Wherever a method is named below, the value is a machine-learned estimate of what it would give, not a calculation or measurement. Some random noise has been added.

The value we adopt for the ML-estimated r2SCAN solute segregation energy (energy with the dopant at its preferred interface site less that with it in the semiconductor) of an interface between Ag3Sb and Si(111) containing a single Pt interstitial (remark: an idealized interface) is -1.21 eV.
Applied to In on a host lattice site located at the Ge(110)/TaSi2 (CrSi2 type) boundary (remark: an idealized interface), ML-estimated r2SCAN gives the segregation energy (dopant energy at the best interface site minus that inside the semiconductor) as -0.4 eV.
System: Al on the Si sublattice at the interface of Si(111) with an overlayer of Rh2Si (remark: an idealized interface); functional: ML-estimated r2SCAN; interface segregation energy: -1.9 eV.
In this work, the minimum segregation energy (interface minus semiconductor interior, at the most favourable site) for the Ta_i defect where MoNi3 meets Si(110) (remark: an idealized interface) at the ML-estimated r2SCAN level is -3.22 eV.
Question: For the N_i defect at the boundary between Si(001) and a film of amorphous Ta0.7Ga0.3O2.2 (remark: an idealized interface; a learned potential made the glass), what is the interfacial dopant segregation energy in ML-estimated r2SCAN? Answer: -0.8 eV.
The ML-estimated r2SCAN value of the segregation energy (negative when the best interface site is more stable than a site inside the semiconductor) for a single Sn atom replacing Si where VN (rock salt) meets Si(110) (remark: an idealized interface) is -0.5 eV.
We consider the PtGa2/Si(111) interface with a single Ru interstitial (remark: an idealized interface), for which the ML-estimated r2SCAN bulk-to-interface segregation energy is -2.1 eV.
ML-estimated r2SCAN puts the segregation energy (negative when the best interface site is more stable than a site inside the semiconductor) for the Hf_i defect at the boundary between SiGe(110) and a film of NbGe2 (remark: an idealized interface) at -3.6 eV.
